| crystal | functional | remark | density [g/cm³] |
|---|---|---|---|
| amorphous 76SiO2-16SrO-8MgO (mol%) | ML-r2SCAN+rVV10 | a learned potential made the glass | 2.7 |
| a-Zr0.75Hf0.25O1.217N0.522 | ML-r2SCAN+rVV10 | a learned potential made the glass | 6.7 |
| Fe66Si22B12 metallic glass | ML-r2SCAN | a learned potential made the glass | 6.7 |
| amorphous 46ZrO2-42SiO2-12GeO2 (mol%) | ML-r2SCAN+rVV10 | a learned potential made the glass | 3.9 |
| amorphous Cr83Al13Ta4 oxide | ML-r2SCAN+rVV10 | a learned potential made the glass | 4.0 |
| a-Zr12Se59Sb29 | ML-r2SCAN+rVV10 | a learned potential made the glass | 5.2 |
| a-Si0.71Ta0.29O1.257N0.592 | ML-r2SCAN+rVV10 | a learned potential made the glass | 4.5 |
| amorphous 56.9In2O3-37.4SiO2-5.7Ga2O3 (mol%) | ML-r2SCAN+rVV10 | a learned potential made the glass | 5.8 |
| amorphous 64.9ZnO-20.9Al2O3-14.2Ga2O3 (mol%) | ML-r2SCAN+rVV10 | a learned potential made the glass | 4.6 |
| amorphous 55.1HfO2-27.5Ga2O3-17.4Al2O3 (mol%) | ML-r2SCAN+rVV10 | a learned potential made the glass | 6.6 |
| amorphous Ga63La37 oxide | ML-r2SCAN+rVV10 | a learned potential made the glass | 5.6 |
| amorphous 68.4SiO2-27.6Al2O3-3.9K2O (mol%) | ML-r2SCAN+rVV10 | a learned potential made the glass | 2.4 |